Machine-learning estimates, not calculations

Task: estimate the ML-predicted r2SCAN+rVV10 result for monoclinic GdNbO₄(110) on cubic SnTe(100).
Answer: work of interfacial separation 0.48 J m⁻²